Estimates, from a fitted model

For each compound: ML-estimated refractive index; ML-estimated atomic volume Ω [Å³]; ML-estimated total thermal conductivity [W m⁻¹ K⁻¹]; ML-estimated bulk modulus [GPa]
Sr2Mg7Ti3N10: 2.45, 13.0, 3.45, 110
Pnma Rb3ZnPI4O3: 1.76, 32, 0.64, 16
Cs2KMnBr5: 1.67, 37, 0.56, 14
P63mc SnC: 3.21, 15.8, 145, 140
(NH4)2PdI4: 2.11, 18.3, 1.58, 12
LaAs0.92Sb0.08: 3.43, 29, 2.20, 78
NaHgBr3(H2O)2: 1.76, 17.7, 0.65, 17
W0.96Ti0.04Se2: 4.05, 20, 21.2, 50
K2WCl2F14: 1.52, 15.3, 0.78, 15
Na1.84Li0.16Zn2O3: 1.76, 12.8, 3.45, 77
Ba2GeO4: 1.84, 17.0, 2.17, 74
K4Zn4S6TeO27: 1.59, 13.6, 1.71, 38
Rb3NaFeCl6: 1.59, 28, 0.81, 21
I4/mmm K2CdF4: 1.40, 17.6, 2.30, 40
Ca3Mg0.95Zn0.05Si2O8: 1.71, 11.9, 2.99, 120
P-1 Sr6Mg11F34: 1.39, 13.0, 3.38, 73
LiCa3GeCl3O4: 1.70, 16.8, 1.62, 57
CaH2SO5: 1.56, 10.9, 1.90, 47
AlAg3F6: 1.60, 13.1, 1.02, 67
SrMg(CO3)2: 1.63, 11.3, 3.14, 80
SrIn2HI7: 2.17, 38, 0.425, 13
B4Si3O12: 1.55, 11.5, 7.9, 65
Sr3Co2Si3O12: 1.83, 12.1, 3.83, 130
KIn(SO4)2: 1.58, 13.8, 2.58, 28
Ca0.38Sr0.31Zn0.0093Ba0.3007F2: 1.45, 15.9, 1.93, 64
CaCd(CO3)2: 1.71, 11.7, 3.53, 90
P-1 Ca2MgP2(K2O5)2: 1.62, 14.0, 1.70, 68
K3PbAgCl6: 1.75, 28, 0.406, 21
InSeCl: 2.28, 27, 1.85, 24
Ba2CeTaO6: 2.03, 15.9, 1.97, 130
RbCr(SiO3)2: 1.75, 12.6, 3.45, 100
Rb2LiTiF6: 1.46, 14.6, 1.42, 41